Q: What does ML-r²SCAN+rVV10 give for the (11-20) face of KLi3Ti2Cd2Te6Se2 (P31m)?
A: The γ_surf is 0.42 J m-2.

Q: What does ML-r2SCAN meta-GGA give for the (103) surface of Ir3Ge (I4/mcm)?
A: The work function Φ is 4.94 eV.